Surrogate-model predictions

Q: What does ML-predicted r2SCAN+rVV10 give for orthorhombic BaI2(100)/tetragonal Cu2WS4(001)?
A: The work of separation is 0.2 J/m².

Q: What does ML-predicted r2SCAN+rVV10 give for Pnma Cr3C2(101) on I4/mmm Sr2ZnN2(110) (remark: this method failed a lab check: work of separation)?
A: The work of separation is 1.8 J/m².

Task: estimate the ML-predicted r2SCAN+rVV10 result for Li(110)/HfSi(210) (FeB type) (remark: this method has passed no lab check, and failed one on pairs that react).
Answer: work of separation 1.8 J/m²

Task: estimate the ML-predicted r2SCAN+rVV10 result for P63/mmc Ru(10-10) on P4/mbm Nb3B2(111).
Answer: work of separation 6 J/m²